Surrogate-model predictions

According to surrogate HSE06, the O_{P}–Sr_{In} complex in InP has a pair binding energy (energy cost of separating the pair) for p-type limit, EF = Ev of 1.23 eV.
According to ML-HSE06, the C_{i}–Na_{i} complex in Si has a pair binding energy (energy cost of separating the pair) for C_{i}¹⁻ + Na_{i}¹⁺ + e⁻ -> (C_{i}-Na_{i})¹⁻ of 1.12 eV.
At the ML-estimated HSE06 level, Ag on Hf's site next to interstitial Cu in HfSiO4 [I41/amd] shows a pair binding energy (energy cost of separating the pair) for Ag_{Hf}¹⁻ + Cu_{i}²⁺ -> (Ag_{Hf}-Cu_{i})¹⁺ of 2.23 eV.
According to ML-predicted HSE06, Ag on Al's site next to S on N's site in wurtzite AlN [P63mc] has a pair binding energy (energy cost of separating the pair) for EF = Ev + Eg/2 of 1.68 eV.
According to ML-predicted HSE06, the Be_{Si}–N_{Si} complex in zinc blende Si0.5Ge0.5 [F-43m, cubic] (ordered alloy) has a pair binding energy (energy cost of separating the pair) for Be_{Si}²⁻ + N_{Si}⁰ -> (Be_{Si}-N_{Si})²⁻ of 0.14 eV.
At the ML-HSE06 level, the Ga_{Si}–Li_{i} complex in 4H-SiC shows a pair binding energy (energy cost of separating the pair) for Ga_{Si}¹⁻ + Li_{i}¹⁺ -> (Ga_{Si}-Li_{i})⁰ of 0.78 eV.
At the estimated HSE06 level, interstitial F next to interstitial Na in wurtzite GaN [P63mc] shows a pair binding energy (energy cost of separating the pair) for F_{i}⁰ + Na_{i}¹⁺ -> (F_{i}-Na_{i})¹⁺ of 0.47 eV.
At the estimated HSE06 level, the Hf_{Ga}–Si_{Ga} complex in GaP shows a pair binding energy (energy cost of separating the pair) for n-type limit, EF = Ec of -0.21 eV.
According to ML-predicted HSE06, the Te_{O}–Y_{Hf} complex in monoclinic HfO2 has a pair binding energy (energy cost of separating the pair) for Te_{O}²⁻ + Y_{Hf}¹⁻ -> (Te_{O}-Y_{Hf})³⁻ of 0.16 eV.
At the surrogate HSE06 level, the Mg_{In}–Si_{Ga} complex in monoclinic ZnGaInO4 [P2/m, monoclinic] (ordered alloy) shows a pair binding energy (energy cost of separating the pair) for neutral defects of 2.86 eV.
At the ML-HSE06 level, the Sc_{Al}–Ti_{Al} complex in alpha-Al2O3 [R-3c, rhombohedral] shows a pair binding energy (energy cost of separating the pair) for Sc_{Al}⁰ + Ti_{Al}¹⁺ -> (Sc_{Al}-Ti_{Al})¹⁺ of 0.13 eV.
At the surrogate HSE06 level, the Cu_{i}–Fe_{i} complex in anatase (TiO2) shows a pair binding energy (energy cost of separating the pair) for Cu_{i}¹⁺ + Fe_{i}¹⁺ -> (Cu_{i}-Fe_{i})²⁺ of 0.05 eV.